Machine-learning estimates, not calculations

At the ML-predicted r²SCAN+rVV10 level, a cubic TiTc(111)/cubic KMgF3(110) stack (remark: this method failed a lab check: work of separation) shows a W_sep of 0.8 J m-2.

According to ML-predicted r²SCAN+rVV10, a hexagonal Pt2Si3(0001)/tetragonal WSi2(110) stack has a W_sep of 3.2 J m-2.

According to ML-predicted r²SCAN+rVV10, a tetragonal NbP(103)/trigonal Ag2F(01-11) stack has a W_sep of 1.5 J m-2.

At the ML-predicted r²SCAN+rVV10 level, a hexagonal MoC(10-10)/tetragonal InGaSb2(001) [zincblende (100)] stack (remark: this method failed a lab check: work of separation) shows a W_sep of 1.7 J m-2.

According to ML-predicted r²SCAN+rVV10, a TaN(11-20) [P-6m2]/hexagonal Pt2Ge(10-10) stack has a W_sep of 3.5 J m-2.

At the ML-predicted r²SCAN+rVV10 level, a Sb(0001) coating on CuAl2-structured Ni2B(112) (remark: this method has passed no lab check, and failed one on pairs that react) shows a W_sep of 2 J m-2.

At the ML-predicted r²SCAN+rVV10 level, an orthorhombic Ti3B4(001)/monoclinic MnPS3(001) stack (remark: this method failed a lab check: work of separation) shows a W_sep of 2.1 J m-2.

According to ML-predicted r²SCAN+rVV10, a hexagonal CuS(0001)/hexagonal Ti2AlC(0001) stack has a W_sep of 5.3 J m-2.

According to ML-predicted r²SCAN+rVV10, Fm-3m Al(111) on Fd-3m Ti2C(111) has a W_sep of 3.7 J m-2.

According to ML-predicted r²SCAN+rVV10, a tetragonal PtS(001)/tetragonal ZnP2(001) stack has a W_sep of 1.1 J m-2.

At the ML-predicted r²SCAN+rVV10 level, a rhombohedral RbLaS2(10-11)/tetragonal TmOI(001) stack shows a W_sep of 0.2 J m-2.

At the ML-predicted r²SCAN+rVV10 level, a cubic LaNi2(100)/rhombohedral CaCN2(01-12) stack (remark: this method failed a lab check: work of separation) shows a W_sep of 0.9 J m-2.

According to ML-predicted r²SCAN+rVV10, a tetragonal TlAlF4(001)/orthorhombic ScAlN2(010) [wurtzite (10-10)] stack has a W_sep of 0.6 J m-2.

At the ML-predicted r²SCAN+rVV10 level, Pm-3m LaMg(111) on Fm-3m Pt(111) shows a W_sep of 4.2 J m-2.

At the ML-predicted r²SCAN+rVV10 level, a cubic TmTl(110)/hexagonal La(0001) stack shows a W_sep of 1.9 J m-2.

According to ML-predicted r²SCAN+rVV10, C2/m Ni3Sn4(001) on Fd-3m ScNi2(111) has a W_sep of 3 J m-2.

At the ML-predicted r²SCAN+rVV10 level, an orthorhombic V2B3(010)/cubic ThGe(100) stack shows a W_sep of 4 J m-2.

At the ML-predicted r²SCAN+rVV10 level, a cubic SrO(100)/cubic LiI(110) stack shows a W_sep of 0.4 J m-2.

According to ML-predicted r²SCAN+rVV10, Fm-3m LaMg3(100) on Fm-3m Ir(100) has a W_sep of 4.3 J m-2.

According to ML-predicted r²SCAN+rVV10, Pm-3m VTc(110) on Fm-3m Th(111) has a W_sep of 3.7 J m-2.

At the ML-predicted r²SCAN+rVV10 level, a cubic CuS2(110)/tetragonal NbPd3(001) stack shows a W_sep of 3.8 J m-2.

According to ML-predicted r²SCAN+rVV10, a hexagonal TaSi2(10-11)/orthorhombic CaAg(010) stack has a W_sep of 1.9 J m-2.

At the ML-predicted r²SCAN+rVV10 level, a cubic HoRh(100)/cubic Si(111) stack (remark: this method failed a lab check: work of separation) shows a W_sep of 4.2 J m-2.

At the ML-predicted r²SCAN+rVV10 level, P42/mnm GeO2(100) on Immm Li2PdO2(011) shows a W_sep of 0.7 J m-2.

According to ML-predicted r²SCAN+rVV10, Pbcn Mo2C(010) on Fm-3m Pt(110) has a W_sep of 4.9 J m-2.

According to ML-predicted r²SCAN+rVV10, R-3m RbSmSe2(10-14) on Fm-3m CaS(100) has a W_sep of 0.5 J m-2.

According to ML-predicted r²SCAN+rVV10, a La(001) coating on C-terminated tungsten carbide-structured WC(0001) (remark: this method has passed no lab check, and failed one on pairs that react) has a W_sep of 5.3 J m-2.

At the ML-predicted r²SCAN+rVV10 level, a cubic Ag(111)/hexagonal Sr3GaN3(0001) stack (remark: this method failed a lab check: work of separation) shows a W_sep of 1.1 J m-2.

According to ML-predicted r²SCAN+rVV10, F-43m InAs(111)A on F-43m InP(111)A has a W_sep of 1.6 J m-2.

At the ML-predicted r²SCAN+rVV10 level, a cubic Pb(100)/orthorhombic Ta5B6(010) stack shows a W_sep of 2 J m-2.

According to ML-predicted r²SCAN+rVV10, a hexagonal V2AlC(0001)/monoclinic SrAl4O7(110) stack (remark: this method failed a lab check: work of separation) has a W_sep of 2.2 J m-2.

At the ML-predicted r²SCAN+rVV10 level, a Zr(0001) coating on anti-CdI2-structured Nb2C(01−11) (remark: this method has passed no lab check, and failed one on pairs that react) shows a W_sep of 4 J m-2.